formula, space group, method, estimated band gap Eg [eV]
Ba2CaTeO6, P21/c, ML-hybrid DFT (HSE06), 5.4
HgI, P63/mmc, ML-HSE06+D3, 2.1
Sc2Cu2Sr3O5S2, I4/mmm, ML-hybrid DFT (HSE06), 3.2
IrRuLa4, C2/c, ML-hybrid DFT (HSE06), 0.0